YRh5 on Si(001), with segregated Ba; ML-r2SCAN with HSE06 band edges (remark: this method failed a lab check); electron barrier height 0.45 eV